# Properties predicted by machine learning

[ML-r2SCAN+rVV10] glassy Sb70Te30 (remark: a learned potential made the glass): density = 6.1 g/cm³
[ML-HSEsol] aluminum chromium vanadium sulfide AlCr3VS8 (R3m) (remark: without LO-TO splitting): top optical phonon = 448 cm-1
[ML-DFT-r2SCAN] Mg (Fm-3m), dilute Si solute: heat of solution from its element = 0.1 eV
[ML-DFT-HSE06] Cu1 O3 Sc1 Se1 Sr2 (P4/nmm): predicted band gap = 2.9 eV
[ML-r2SCAN+rVV10] amorphous Sb4Te73Se23 (remark: a learned potential made the glass): density = 5.5 g/cm³
[ML-r2SCAN, quasi-harmonic to first order] O4 Sb1 Tl1 (Cmmm): mean linear thermal expansion at 300 K by r2SCAN = 5 10⁻⁶/K
[ML-DFT-r2SCAN] sodium tungsten oxide Na2W2O7 (P-1), neutral W monovacancy, at the W-rich extreme: defect formation energy = 12.6 eV
[ML-r2SCAN and r2SCAN+rVV10] silver gallium sulfide AgGa5S8 (P-42m): static permittivity = 9
[ML-DFT-r2SCAN] barium mercury selenide BaHgSe2 (Pca21): electronic permittivity by r2SCAN = 6.3
[ML-DFT-r2SCAN] nickel tungsten nitride Ni5W3N5 (Pbcm): energy of formation = -0.2 eV/atom
[ML-DFT-r2SCAN] B4 Cu3 La1 O16 (P4/mmm): phonon-limited resistivity at 300 K = 51 μΩ cm
[ML-DFT-r2SCAN] calcium scandium copper silicide CaScCu4Si4 (P4/mmm): shear modulus = 66 GPa
[ML-r2SCAN with HSE06's shift] amorphous Y79Si21 oxide (remark: a learned potential made the glass; this method failed a lab check): predicted Tauc gap = 5.6 eV
[ML-DFT-r2SCAN] strontium lanthanum nickel carbide Sr2La2Ni3C5 (C2/m): plasma frequency = 1.8 eV
[ML-DFT-HSE06] Be2TaBO6 (Cm), (20-1) surface, from the bulk band edges: ionization energy = 9.0 eV
[ML-r2SCAN+rVV10] Bi3 Cr1 S3 Sb2 Se3 (P2/m): mean electron mass = 0.3 m_e
[ML-DFT-r2SCAN] SrS2O6 (R-3m): static permittivity = 7
[ML-DD-r2SCANH with spin-orbit coupling] rubidium lithium titanium phosphide RbLi2Ti2P4 (P-4b2): predicted band gap = 0.9 eV
[ML-r2SCAN+rVV10] Cd3TeS2 (Cmc21), (110) surface, from the bulk band edges: ionization energy = 6.0 eV
[ML-DFT-r2SCAN] face-centered cubic Au, dilute Zr solute: heat of solution from its element = -1.8 eV
[ML-DFT-r2SCAN] Zr3Cu2Ga4 (C2/m): plasma frequency = 3.4 eV
[ML-r2SCAN and HSE06] iron selenide FeSe (Fm-3m): electronic permittivity = 12
[ML-DFT-r2SCAN] thallium fluoride Tl2F5 (C2/c): energy of formation = -2.0 eV/atom
[ML-r2SCAN+rVV10] LiCuIn2Sb2Se2 (C2), neutral Sb vacancy, Sb-rich: defect formation energy = 1.4 eV